Compound, Symmetry, Case, Functional, Result
(0001) rhombohedral Cd2InMo3Se8 surface, R-3m, -, ML-r²SCAN, isotropic surface stress f (tensile positive) 0.40 N/m
rhombohedral ZnAs2Br2, R-3m, -, ML-rev-vdW-DF2, volume 25.8 Å³ per atom
monoclinic Mg3Sc15Ti12V2O48, C2, T = 300 K, ML-r2SCAN+U, lattice thermal diffusivity (D_lat) 2.87 mm²/s
tetragonal Pb5Ru4Zn, P4/mmm, -, ML-r²SCAN, visible light transmittance of a 10 nm film 21.0 %